Rough figures, taken from calculations and perturbed at random.

The approximate r²SCAN result for the segregation energy (from the interior of GaAs) of O incorporated on the As sublattice at the Al0.5Ga0.5As-on-GaAs(001) interface (0.78×10¹⁴ per cm²) is about -1.1 eV.
With approximate HSE06, the segregation energy (from the interior of Ge) for the Ge/Si(111) heterojunction with Al on an interfacial Ge or Si site (1.95×10¹⁴ per cm²) is about 0.01 eV.
For a system consisting of P in place of Ge or Si at the interface of Si0.5Ge0.5 on Si(111) (1.95×10¹⁴ per cm²) (remark: the alloy is an ordered stand-in), the approximate HSE06 segregation energy (from the interior of Si) is -0.03 eV.
With the approximate r²SCAN functional, the segregation energy (from the interior of In0.5Ga0.5P) for interstitial Cu at the In0.5Ga0.5P/GaAs(001) interface (1.56×10¹⁴ per cm²) works out to about 0.05 eV.
With exchange and correlation described by approximate HSE06, the segregation energy (from the interior of Al0.25Ga0.75N) for Be in place of Al or Ga at the interface of Al0.25Ga0.75N on GaN(0001) (2.85×10¹⁴ per cm²) is 0.0 eV.
With approximate r²SCAN, the segregation energy (from the interior of In0.5Ga0.5As) for Cu as an interstitial at the interface of In0.5Ga0.5As on InP(001) (1.43×10¹⁴ per cm²) is about 0.04 eV.
The segregation energy (from the interior of Ge) for F_i at the Ge/Si(111) heterointerface (1.95×10¹⁴ per cm²) (remark: another sort of site lies lower), according to approximate r²SCAN, is -0.07 eV.
With the approximate r²SCAN functional, the segregation energy (from the interior of Ge) for an interstitial copper impurity at the film-substrate interface of GaAs on Ge(001) (0.78×10¹⁴ per cm²) (remark: another sort of site lies lower) works out to -0.04 eV.
Note on an interstitial oxygen impurity at the film-substrate interface of GaAs on Ge(110) (1.46×10¹⁴ per cm²): segregation energy (from the interior of GaAs) with approximate r²SCAN is about -0.75 eV.
Question: For interstitial F at the Al0.25Ga0.75N/GaN(0001) interface (2.85×10¹⁴ per cm²), what is the segregation energy (from the interior of GaN) in approximate r²SCAN? Answer: about -0.1 eV.
The segregation energy (from the interior of Si) obtained with approximate r²SCAN for S in place of Si at the interface of GaP on Si(001) (0.84×10¹⁴ per cm²) is about -0.3 eV.
